Approximate values: calculated results with some random noise added.

Note on 1L WSSe (Se side down) in contact with Mo (111): unrelaxed work of separation with approximate r²SCAN+rVV10 is about 1.33 J/m².
The short answer is that the approximate DFT (r2SCAN) unrelaxed work of separation for a crystalline MoTiC2/amorphous HfSiO4 gate stack (remark: a learned potential made the glass) is about 1.19 J/m².
Q: What is the approximate DFT (r2SCAN) unrelaxed work of separation for a MnW/amorphous ZrO2 gate stack (remark: a learned potential made the glass)? A: about 3.21 J/m².
Applied to 1L ZrS2 in contact with Ag (100), approximate r²SCAN+rVV10 gives the unrelaxed work of separation as 0.74 J/m².
For 1L SnSe in contact with TiTe2, the approximate r²SCAN+rVV10 unrelaxed work of separation is about 0.44 J/m².
In the approximate DFT (r2SCAN) description of a NiSb/amorphous SiO2 gate stack (remark: a learned potential made the glass), the unrelaxed work of separation is about 0.4 J/m².
Density functional theory with approximate r²SCAN+rVV10 puts the unrelaxed work of separation for 1L WSe2 in contact with Sb (0001) at 0.25 J/m².
If approximate r²SCAN+rVV10 is used for 1L PtS2 in contact with Mo (100) (remark: the sheet didn't stay whole), the resulting unrelaxed work of separation is about 4.1 J/m².
The approximate DFT (r2SCAN) unrelaxed work of separation for a crystalline HfNbN2/amorphous ZrO2 gate stack, interfacial oxygen 2 nm⁻² (remark: a learned potential made the glass) is about 4.6 J/m².
If you need the unrelaxed work of separation for 1L Bi2Se3 in contact with W (110) (remark: the sheet didn't stay whole), approximate r²SCAN+rVV10 gives 4.77 J/m².
What does approximate r²SCAN+rVV10 give for the unrelaxed work of separation of monolayer MoS2 on 1T-TaS2? about 0.14 J/m².
Result for CdCo on amorphous ZrO2 (remark: a learned potential made the glass), approximate DFT (r2SCAN) level, unrelaxed work of separation: 0.0 J/m².
